# A fitted model's guesses for materials that may not exist

Q: What does ML-r²SCAN give for crystalline Re₃Y/a-HfO₂ (remark: a learned potential made the glass; this method failed a lab check)?
A: The effective work function (EWF) is 3.60 eV.

Q: What does ML-r²SCAN give for Ga3Ba on amorphous Al2O3 (remark: a learned potential made the glass; this method failed a lab check)?
A: The effective work function (EWF) is 3.29 eV.

Q: What does ML-r²SCAN give for Zn3Sn on amorphous ZrO2 (remark: a learned potential made the glass; this method failed a lab check)?
A: The effective work function (EWF) is 4.04 eV.

Q: What does ML-r²SCAN give for Nb₃Pd/a-SiO₂ (remark: a learned potential made the glass; this method failed a lab check)?
A: The effective work function (EWF) is 4.13 eV.